These notes report only estimates from a machine-learned model of what the named methods would give, not calculations or measurements. Some random noise has been added.

The short answer is that the ML-r2SCAN segregation energy (negative when the best interface site is more stable than a site inside the semiconductor) for a substitutional Ge atom located at the Si (111)/YS (relaxed from COD 1539528) boundary (remark: an idealized interface) is 0.17 eV.
We consider the Cᵢ-Mnᵢ associate in cubic Y₂O₃ (Ia3̄), for which the ML-HSE06 binding energy (positive if they attract) (between neutral defects) is about 5.0 eV.
Property: association energy (positive = bound) for neutral defects; system: C incorporated on the P sublattice neighboring interstitial Pd in zinc-blende InP; ML-HSE06 value: 1.11 eV.
ML-HSE06 | an interstitial Zr atom bound to the Sb2V complex in diamond cubic elemental silicon | interstitial trapping energy (energy before capture minus energy after, neutral charge states throughout) | about 2.1 eV
For a Zr–Sn defect pair (Zr$_{i}$–Sn$_{Si}$) in Si, the ML-HSE06 binding energy (positive if they attract) (between neutral defects) is 0.4 eV.
The short answer is that the ML-HSE06 complex binding energy (isolated defects minus complex) for neutral defects for the W<sub>Ti</sub>–C<sub>Ti</sub> complex in tetragonal STO is 0.7 eV.
The predicted binding energy (positive if they attract) (between neutral defects) for a nearest-neighbor Be_B–Nb_i pair in zinc-blende boron arsenide, using ML-HSE06, is 2.8 eV.
